## InGaP2(100) [zincblende (110)]/RbHoSe2(0001) interface, coincidence cell 2
ML-r2SCAN+rVV10 results
remark: this method failed a lab check
work of separation: 0.2 J m⁻²

## SrPdZn [Pnma]
ML-r²SCAN results
bulk resistivity at room temperature: 15 μΩ-cm

## RbBr(100) on top of SrO(100)
ML-r2SCAN+rVV10 with HSE06 band edges results
VBM of RbBr relative to SrO: -1.6 eV

## MoSi2(110)/PtSe2 monolayer
ML-r2SCAN+rVV10 with HSE06 band edges results
remark: this method failed a lab check
Schottky barrier height for electrons: 0.8 eV

## SrZnV2O7 [P21/c], (010) surface plane
ML-r²SCAN results
ionization potential: 7.1 eV

## NbS2/MoS2 monolayer
ML-r2SCAN+rVV10 with HSE06 band edges results
remark: this method failed a lab check
Schottky barrier height for electrons: 1.7 eV

## Ti6O(0001)/hexagonal MoTe2(0001) contact
ML-r2SCAN+rVV10 with HSE06 band edges results
remark: this method failed a lab check
Schottky barrier height for electrons: 0.4 eV

## Sc5C4S [R-3m]
ML-r²SCAN results
bulk resistivity at room temperature: 36 μΩ-cm